# Machine-learning estimates for real and hypothetical materials (not calculations)

formula & symmetry & functional & predicted electronic band gap E_g with SOC included [eV] \\
\hline
Rb2AcBiS4 & No. 10 & ML-HSE & 2.2 \\
ThMo2Ge2 & No. 10 & ML-r²SCAN & 0.0 \\
Ba5Ta4V6Ge5Te40 & No. 12 & ML-r²SCAN & 0.1 \\
La2Rh3Sn4 & No. 47 & ML-r²SCAN & 0.0 \\